{"compound": "Zr3Nb2Ge3", "space_group": "P63/mcm", "method": "ML-r²SCAN", "unscreened intraband plasma energy [eV]": 2.7}
{"compound": "BaPtCu2", "space_group": "R3m", "method": "ML-r²SCAN", "unscreened intraband plasma energy [eV]": 4.7}
{"compound": "Zr6Pt5Pd", "space_group": "P2/m", "method": "ML-r²SCAN", "unscreened intraband plasma energy [eV]": 4.5}
{"compound": "MnPd5Ga", "space_group": "P4/mmm", "method": "ML-r²SCAN", "unscreened intraband plasma energy [eV]": 4.9}
{"compound": "VZnIr6", "space_group": "P4/mmm", "method": "ML-r²SCAN", "unscreened intraband plasma energy [eV]": 5.4}
{"compound": "Ca8In3Ga3Pd2", "space_group": "P-4", "method": "ML-r²SCAN", "unscreened intraband plasma energy [eV]": 2.5}
{"compound": "Mg6Sc6NiSn6Pt", "space_group": "Pm", "method": "ML-r²SCAN", "unscreened intraband plasma energy [eV]": 1.8}
{"compound": "Y2Ni2Si", "space_group": "C2/c", "method": "ML-r²SCAN", "unscreened intraband plasma energy [eV]": 2.5}
{"compound": "Ir4Ag2SnSi", "space_group": "P4/mmm", "method": "ML-r²SCAN", "unscreened intraband plasma energy [eV]": 5.6}
{"compound": "La3In4Sn2", "space_group": "C2/m", "method": "ML-r²SCAN", "unscreened intraband plasma energy [eV]": 2.8}
{"compound": "Sc2CuSb", "space_group": "Amm2", "method": "ML-r²SCAN", "unscreened intraband plasma energy [eV]": 3.1}
{"compound": "Ba3Ni3Ga8", "space_group": "Immm", "method": "ML-r²SCAN", "unscreened intraband plasma energy [eV]": 2.9}
{"compound": "HfMnCu4", "space_group": "F-43m", "method": "ML-r²SCAN", "unscreened intraband plasma energy [eV]": 4.2}
{"compound": "ZrPt2Bi2", "space_group": "Pmmn", "method": "ML-r²SCAN", "unscreened intraband plasma energy [eV]": 3.6}
{"compound": "Co4IrPd4", "space_group": "P63/mmc", "method": "ML-r²SCAN", "unscreened intraband plasma energy [eV]": 5.0}
{"compound": "BaPdIn6", "space_group": "P4/mmm", "method": "ML-r²SCAN", "unscreened intraband plasma energy [eV]": 5.0}